Approximate values from a learned model for possibly hypothetical materials (not calculations)

At the ML-r2SCAN, from the Fermi surface level, V16Sb8CN7 (P-4) shows an average unscreened plasma frequency of 1.74 eV. At the ML-r²SCAN level, Zr$_{3}$ScNbPd$_{7}$S$_{2}$ (Pm) shows a plasma frequency ω$_{p}$ of 2.45 eV. According to ML-r2SCAN, from the Fermi surface, V$_{7}$Ru$_{5}$Pd$_{4}$ (P4mm) has an average unscreened plasma frequency of 2.97 eV. At the ML-r²SCAN level, Zr10Sc5Ge2N15 (R-3m) shows a ħω_p (r²SCAN) of 3.98 eV. According to ML-r²SCAN, Ca$_{2}$ScPd$_{4}$Ga$_{3}$ (P$\bar{4}$m2) has a plasma frequency ω$_{p}$ of 3.69 eV. At the ML-r²SCAN level, Hf8AlGaC4O2 (P1) shows a ħω_p (r²SCAN) of 2.96 eV. At the ML-r²SCAN level, Ca9Sb9Pt16Au8 (C2/m) shows a plasma frequency ω$_{p}$ of 2.84 eV. At the ML-r²SCAN level, Ta$_{2}$CuAl$_{3}$ (P6$_{3}$/mmc) shows a plasma frequency ω$_{p}$ of 2.70 eV. At the ML-r²SCAN level, SrSbS$_{3}$ (Pnma) shows a plasma frequency ω$_{p}$ of 2.03 eV. According to ML-r2SCAN+rVV10, In$_{12}$Bi$_{3}$P (P4/mmm) has a plasma frequency ω$_{p}$ of 6.22 eV. According to ML-r²SCAN, NdW (Cmcm) has a plasma frequency ω$_{p}$ of 3.72 eV. According to ML-r2SCAN+rVV10, Sb$_{4}$RhTe$_{2}$P (P2/m) has a plasma frequency ω$_{p}$ of 3.81 eV. According to ML-r²SCAN, CrIn$_{8}$Ni$_{6}$Ge$_{14}$Rh$_{21}$ (P6$_{3}$/mmc) has a plasma frequency ω$_{p}$ of 2.67 eV. At the ML-r²SCAN level, Mg$_{2}$PdBa$_{16}$ (P422) shows a plasma frequency ω$_{p}$ of 1.21 eV. According to ML-r²SCAN, V$_{4}$Al$_{41}$ (F$\bar{4}$3m) has a plasma frequency ω$_{p}$ of 2.32 eV. At the ML-r²SCAN level, HoSc2Fe4Ge4 (P3) shows a plasma frequency ω$_{p}$ of 1.33 eV.